- Ba<sub>8</sub>IrPt<sub>2</sub> (R-3m): ML-DFT-r2SCAN degree of spin polarization of the current -2 %
- Y<sub>2</sub>MnGaCo<sub>2</sub>Ge<sub>4</sub> (Fmm2): ML-DFT-r2SCAN degree of spin polarization of the current 23 %
- NiPd6Al2 (Fmmm): ML-DFT-r2SCAN degree of spin polarization of the current 29 %
- Ca<sub>2</sub>Cu<sub>3</sub>Pd<sub>2</sub>Ru<sub>3</sub>Pt<sub>3</sub> (P4/nmm): ML-DFT-r2SCAN degree of spin polarization of the current 15 %
- SrCrSnAs<sub>2</sub> (P6<sub>3</sub>mc): ML-DFT-r2SCAN degree of spin polarization of the current 24 %
- P<sub>4</sub>Rh<sub>3</sub>Cu (Pmm2): ML-DFT-r2SCAN degree of spin polarization of the current 10 %
- YSc<sub>2</sub>Cu<sub>2</sub>Ge<sub>3</sub> (R3m): ML-DFT-r2SCAN degree of spin polarization of the current 8 %
- Ti3NbCo4 (P4/mmm): ML-DFT-r2SCAN degree of spin polarization of the current 40 %
- Ni<sub>2</sub>V (Pmmm): ML-DFT-r2SCAN degree of spin polarization of the current 2 %
- Y<sub>2</sub>IrAs<sub>3</sub> (Pmm2): ML-DFT-r2SCAN degree of spin polarization of the current 4 %
- Hf<sub>3</sub>CoAl<sub>3</sub>Si<sub>2</sub> (P-62m): ML-DFT-r2SCAN degree of spin polarization of the current -2 %
- ZrNi<sub>5</sub>Ir<sub>6</sub> (C2/m): ML-DFT-r2SCAN degree of spin polarization of the current 0 %
- La<sub>5</sub>Gd<sub>10</sub>Mo<sub>3</sub>C<sub>12</sub> (R3m): ML-DFT-r2SCAN degree of spin polarization of the current 0 %
- Li2Al17Ag18Ir (R-3m): ML-DFT-r2SCAN degree of spin polarization of the current 13 %
- Sc<sub>2</sub>Fe<sub>2</sub>Sn (Immm): ML-DFT-r2SCAN degree of spin polarization of the current 38 %
- LaCr<sub>2</sub>Ru (F-43m): ML-DFT-r2SCAN degree of spin polarization of the current -4 %
- Pd2RuCu (Imm2): ML-DFT-r2SCAN degree of spin polarization of the current 7 %
- NiS<sub>6</sub>Mg (P4/mmm): ML-DFT-r2SCAN degree of spin polarization of the current 15 %
- Nb2Co3Ru (R-3m): ML-DFT-r2SCAN degree of spin polarization of the current 9 %
- Zn<sub>12</sub>Co<sub>2</sub>Cu<sub>5</sub>Au<sub>5</sub> (P4/mmm): ML-DFT-r2SCAN degree of spin polarization of the current 43 %
- Zr2Al2Co15 (R-3m): ML-DFT-r2SCAN degree of spin polarization of the current 71 %
- ScCuBe<sub>4</sub> (Cmmm): ML-DFT-r2SCAN degree of spin polarization of the current -1 %
- Ce5Mn4 (P-3m1): ML-DFT-r2SCAN degree of spin polarization of the current 2 %
- Li<sub>2</sub>ZnGa<sub>4</sub>FeIr<sub>2</sub> (I-4m2): ML-DFT-r2SCAN degree of spin polarization of the current 24 %
- Ca<sub>12</sub>CuAg<sub>2</sub>Rh<sub>9</sub> (Pmm2): ML-DFT-r2SCAN degree of spin polarization of the current 5 %
- Ag<sub>3</sub>AsRu<sub>4</sub> (Pmmm): ML-DFT-r2SCAN degree of spin polarization of the current 11 %
- Co<sub>2</sub>Ni<sub>7</sub>Ir<sub>2</sub> (C2/m): ML-DFT-r2SCAN degree of spin polarization of the current 39 %
- ScCo<sub>2</sub>Bi (Fm-3m): ML-DFT-r2SCAN degree of spin polarization of the current 95 %
- Cr2IrPd2 (R32): ML-DFT-r2SCAN degree of spin polarization of the current 10 %
- Ca<sub>5</sub>V<sub>3</sub>Cr<sub>4</sub>Mo<sub>4</sub>W<sub>3</sub> (P4/mmm): ML-DFT-r2SCAN degree of spin polarization of the current -5 %
- Mg<sub>12</sub>Zn<sub>2</sub>Fe<sub>10</sub>Ge<sub>3</sub>W<sub>7</sub> (Cmcm): ML-DFT-r2SCAN degree of spin polarization of the current 15 %
- PdRu<sub>3</sub>Fe<sub>2</sub> (I-42m): ML-DFT-r2SCAN degree of spin polarization of the current 5 %